Estimated by a model fitted to DFT

β-Ga2O3 (space group C2/m), Hf on Ga's site next to Nb on Ga's site by ML-HSE -> association energy (neutral defects, isolated defects minus complex) 0.14 eV
GaN, W_Ga–Zn_Ga pair by ML-predicted HSE -> association energy (W_Ga³⁺ + Zn_Ga¹⁻ -> (W_Ga–Zn_Ga)²⁺, isolated defects minus complex) 1.42 eV
GaAs, Ga_As–Na_Ga pair by estimated HSE -> association energy (Ga_As¹⁺ + Na_Ga⁰ + h⁺ -> (Ga_As–Na_Ga)²⁺, isolated defects minus complex) 1.58 eV
Si, Au_Si–Ca_Si pair by surrogate HSE -> association energy (Au_Si⁰ + Ca_Si¹⁻ -> (Au_Si–Ca_Si)¹⁻, isolated defects minus complex) 1.99 eV
InP, Nb_In–O_P pair by surrogate HSE -> association energy (Nb_In¹⁺ + O_P¹⁺ -> (Nb_In–O_P)²⁺, isolated defects minus complex) 0.12 eV
ordered Hf0.5Zr0.5O2 (space group Pc), Zn_Hf–C_i pair, compositionally ordered alloy by surrogate HSE -> association energy (Zn_Hf²⁻ + C_i²⁺ -> (Zn_Hf–C_i)⁰, isolated defects minus complex) 2.22 eV
alpha-Al2O3 (space group R-3c), interstitial Cr next to interstitial N by surrogate HSE -> association energy (Cr_i²⁺ + N_i¹⁺ -> (Cr_i–N_i)³⁺, isolated defects minus complex) 0.33 eV
m-ZrO2, N_O–Li_i pair by ML-HSE -> association energy (N_O¹⁻ + Li_i¹⁺ -> (N_O–Li_i)⁰, isolated defects minus complex) 0.37 eV
3C-SiC (space group F-43m), P on Si's site next to Sb on C's site by estimated HSE -> association energy (neutral defects, isolated defects minus complex) -0.01 eV
Ge, Ba_Ge–Ni_i pair by ML-predicted HSE -> association energy (EF = Ev + Eg/2, isolated defects minus complex) 0.72 eV
AlN, Al_N–Ga_Al pair by estimated HSE -> association energy (Al_N²⁺ + Ga_Al⁰ -> (Al_N–Ga_Al)²⁺, isolated defects minus complex) 0.73 eV
tetragonal SrTiO3 (space group I4/mcm), Al on Sr's site next to Hf on Ti's site by surrogate HSE -> association energy (neutral defects, isolated defects minus complex) -0.06 eV
rutile tin(IV) oxide (space group P4₂/mnm, no. 136), substitutional Re on the Sn site paired with an interstitial Na atom by surrogate HSE -> association energy (Re_Sn¹⁺ + Na_i¹⁺ + e⁻ -> (Re_Sn–Na_i)¹⁺, isolated defects minus complex) -0.24 eV
monoclinic HfO2 (space group P21/c), Ta on Hf's site next to W on Hf's site by ML-estimated HSE -> association energy (Ta_Hf¹⁻ + W_Hf¹⁻ + e⁻ -> (Ta_Hf–W_Hf)³⁻, isolated defects minus complex) 0.18 eV
alpha-quartz SiO2 (space group P3221), Na on Si's site next to interstitial Be by ML-estimated HSE -> association energy (Na_Si³⁻ + Be_i⁰ -> (Na_Si–Be_i)³⁻, isolated defects minus complex) 1.42 eV
c-In2O3, B_In–W_In pair by ML-predicted HSE -> association energy (Fermi level at the host's own trapped hole's level, isolated defects minus complex) 0.08 eV